Estimated by a model fitted to DFT

ML-estimated HSE06 gives the nearest-neighbour pair of one Cl atom in place of a host O atom and an extra Li atom between lattice sites in monoclinic ZrO2 an association energy for Cl_O(0) + Li_i(0) → Cl_O–Li_i(0) of 0.43 eV. estimated HSE06 predicts that a vacant Ge site beside Zn replacing a Ge atom in germanium has a binding energy associated with Zn_Ge(-2) + v_Ge(-1) → Zn_Ge–v_Ge(-3) of 0.52 eV. surrogate HSE06 predicts that one Mn atom in an interstitial position adjacent to Ti at a site normally held by Hf in HfO2 (Pca21) (remark: shallow levels aren't counted) has a -3/-4 ionization level above the VBM of 5.93 eV. estimated HSE06 predicts that Cl in place of one S atom next to a W atom occupying a Mo site in bulk 2H-MoS2 has a binding energy for Cl_S(0) + W_Mo(0) → Cl_S–W_Mo(0) of 0.06 eV. surrogate HSE06 gives a complex of Ge at a Zn site and a Mn_i interstitial in wurtzite ZnO (remark: shallow levels aren't counted) a E(+2/+1) − E_VBM of 1.91 eV. ML-HSE06 gives Na substituting for Ga in the first coordination shell of the Si-on-Ga substitution in CuAu-I ordered InGaAs2 (P-4m2) (an ordered alloy) a defect-pair binding energy for Na_Ga(-1) + Si_Ga(+1) → Na_Ga–Si_Ga(0) of 0.49 eV. ML-estimated HSE06 predicts that a nearest-neighbor pair of a molybdenum atom occupying an aluminum site and arsenic replacing a nitrogen atom in wurtzite AlN (P63mc) has a binding energy for As_N(0) + Mo_Al(+2) → As_N–Mo_Al(+2) of 0.85 eV. ML-predicted HSE06 gives the nearest-neighbour pair of the Sn-on-Al substitution and W occupying one Al site in α-Al2O3 (remark: shallow levels aren't counted) a thermodynamic -2/-3 level above the valence band of 7.63 eV. surrogate r2SCAN gives the Ti interstitial, q = 0 in SiC (F-43m) (3C) an activation energy for migration of 2.3 eV. surrogate HSE06 predicts that I on S's site next to interstitial F in zinc-blende ZnS (F-43m) has a binding energy (positive if they attract) (I_S(+1) + F_i(-1) → I_S–F_i(0)) of 0.75 eV. ML-estimated HSE predicts that a defect pair of a B-on-Sc substitution and the vanadium interstitial in C-type scandium sesquioxide (remark: shallow levels aren't counted) has a transition level ε(-2/-3) measured from the VBM of 5.57 eV. estimated HSE06 predicts that a complex of Cd substituting for Ga and a K_i interstitial in wurtzite GaN has a defect-pair binding energy for Cd_Ga(-1) + K_i(+1) → Cd_Ga–K_i(0) of 0.64 eV. estimated HSE06 predicts that Ti on Cu's site next to interstitial Na in cuprite Cu2O has an energy gain upon Ti_Cu(-1) + Na_i(+1) → Ti_Cu–Na_i(0) of 0.72 eV. ML-estimated HSE06 gives sulfur substituting for oxygen paired with substitutional silicon on the gallium sublattice in crystalline InGaZnO4, with Ga and Zn ordered in rows (remark: shallow levels aren't counted) a thermodynamic charge transition level (+5/+3) from the valence band of 0.18 eV. ML-r2SCAN gives Nb(i) carrying total charge +3 in quartz-type GeO2 a migration energy of 1.71 eV. ML-HSE06 predicts that a nearest-neighbor pair of nickel at a hafnium site and magnesium substituting for hafnium in HfSiO4 (I41/amd) (remark: shallow levels aren't counted) has a transition level for -3/-4 relative to the VBM of 2.78 eV. ML-estimated HSE06 gives Ca on Ti's site next to Mg on Ti's site in anatase TiO2 (remark: shallow levels aren't counted) a 0/-2 charge-state transition energy above the VBM of 1.27 eV. ML-estimated r2SCAN predicts that interstitially diffusing Sn in the +4 charge state in GaP (F-43m) (zinc-blende) has a migration barrier of 1.83 eV. ML-estimated HSE06 gives the C_Te-V_Te pair carrying total charge -2 in zinc-blende ZnTe a rate-limiting migration barrier of 2.16 eV. ML-r2SCAN gives migration of interstitial calcium in AlAs (F-43m) (zinc-blende, charge +2) a hopping barrier for long-range diffusion of 1.56 eV. ML-HSE06 predicts that B on N's site next to interstitial K in hexagonal BN (remark: shallow levels aren't counted) has a E_C − ε(+1/0) of 3.46 eV. estimated HSE06 gives the Zn_Si-Mn_i complex in silicon (remark: shallow levels aren't counted) a ε(0/-1) referenced to the valence band edge of 1.13 eV. ML-predicted HSE06 gives the Al_Si-Cu_Si complex in α-quartz SiO2 (remark: shallow levels aren't counted) a -2/-3 charge-state transition energy above the VBM of 4.53 eV. estimated HSE06 predicts that O at a site normally held by N in the first coordination shell of substitutional As on the Si site in beta-Si3N4 (remark: shallow levels aren't counted) has a location of ε(+2/0) above the valence band edge of 1.63 eV. ML-estimated HSE06 predicts that the La_O-Na_i pair in rhombohedral LaAlO3 (R-3c) has a binding energy at E_F = the conduction band's bottom of 0.42 eV. ML-estimated r2SCAN predicts that interstitial N [-3] in SnO2 (rutile) has a diffusion barrier of 1.44 eV. ML-HSE06 gives substitutional chlorine on the oxygen sublattice next to nickel at a gallium site in β-Ga2O3 (remark: shallow levels aren't counted) a (+1/0) level measured from the valence band maximum of 1 eV. ML-HSE06 gives a complex of lanthanum substituting for carbon and a missing carbon atom in cubic diamond (C) (remark: shallow levels aren't counted) a +1/0 transition level relative to the CBM (downward) of 3.58 eV. surrogate r2SCAN gives C_int carrying total charge +2 in SiGe, ordered as zinc blende (the real alloy is random) a hopping barrier for long-range diffusion of 0.83 eV. ML-r2SCAN predicts that substitutional Ti on the Zn sublattice diffusing with a Zn vacancy in the -3 charge state in zinc-blende ZnSe has a diffusion barrier of 1.55 eV. estimated r2SCAN gives vacancy-mediated Cd_B (V_B partner) [+2] in BAs (F-43m) (zinc-blende) a hopping barrier for long-range diffusion of 3.37 eV. ML-HSE06 gives Te at a site normally held by O adjacent to a single N atom replacing O in Si2N2O (Cmc21) (remark: shallow levels aren't counted) a transition level above valence band (+2/+1) of 0.68 eV.